Estimates for ideal, clean interfaces

Compound & Method & Remark & Work of separation [J/m²] \\
\hline
film of cubic YPt$_3$ (100) on orthorhombic hafnium digermanide (010) & ML-estimated r2SCAN+rVV10 & - & 4.1 \\
film of tetragonal molybdenum dioxide (100) on orthorhombic strontium pyrotantalate (010) & ML-estimated r2SCAN+rVV10 & this method failed a lab check: work of separation & 0.5 \\